# Neural-network predictions for materials that may not exist

crystal & functional & remark & result \\
\hline
amorphous Si82La11Mg7 oxynitride with 40% N & ML-r²SCAN & a learned potential made the glass & predicted gap with tail states 3.3 eV \\
amorphous As30Sb7Se32S31 & ML-r²SCAN+D3 & a learned potential made the glass & predicted band gap E_g excluding band-tail states 1.7 eV \\
amorphous Si₀.₆₁Ta₀.₂₈Y₀.₁₁O₁.₀₄₂N₀.₆₉₅ & ML-r²SCAN & a learned potential made the glass & predicted gap with tail states 2.6 eV \\
amorphous Si₀.₆₄La₀.₃₁Y₀.₀₅O₁.₆₁N₀.₁₄ & ML-r²SCAN & a learned potential made the glass & predicted gap with tail states 3.9 eV \\
amorphous La50Si40Sr10 oxynitride with 10% N & ML-HSE06 & a learned potential made the glass & predicted gap with tail states 4.7 eV \\
amorphous (Ta₂O₅)₀.₇₅(Y₂O₃)₀.₁₀₂(BaO)₀.₁₄₈ & ML-HSE06 & a learned potential made the glass & predicted gap with tail states 4.7 eV \\
amorphous Si₀.₇₅Al₀.₂La₀.₀₅O₁.₀₃₇N₀.₅₅₉ & ML-HSE06 & a learned potential made the glass & predicted gap with tail states 4.5 eV \\
amorphous Ta₀.₅₉Si₀.₄₁O₁.₇₂₇N₀.₃₇₉ & ML-r²SCAN & a learned potential made the glass & predicted gap with tail states 2.8 eV \\
amorphous (SiO₂)₀.₇₅(Sc₂O₃)₀.₂(Y₂O₃)₀.₀₅ & ML-r²SCAN & a learned potential made the glass & predicted gap with tail states 4.4 eV \\
amorphous Si₀.₇₂Hf₀.₁₇Ti₀.₁₁O₁.₀₂₁N₀.₆₅₃ & ML-HSE06 & a learned potential made the glass & predicted gap with tail states 3.2 eV \\
amorphous Ge₅₁Se₁₂S₃₇ (at.%) & ML-r²SCAN+D3 & a learned potential made the glass & predicted band gap E_g excluding band-tail states 1.6 eV \\
amorphous Y₅₃As₁₃Se₃₄ (at.%) & ML-HSE06 & a learned potential made the glass & predicted band gap E_g excluding band-tail states 2.8 eV \\
amorphous Sc62Si32Nb6 oxynitride with 36% N & ML-r²SCAN & a learned potential made the glass & predicted gap with tail states 2.7 eV \\
amorphous Si₀.₆₈Ta₀.₃₂O₁.₀₈N₀.₇₂ & ML-HSE06 & a learned potential made the glass & predicted gap with tail states 3.2 eV \\
amorphous Ge₁₈Si₄₇Te₃₀S₅ (at.%) & ML-HSE06 & a learned potential made the glass & predicted band gap E_g excluding band-tail states 1.6 eV \\
amorphous Al₁₈As₂₆S₅₆ (at.%) & ML-HSE06 & a learned potential made the glass & predicted band gap E_g excluding band-tail states 2.6 eV \\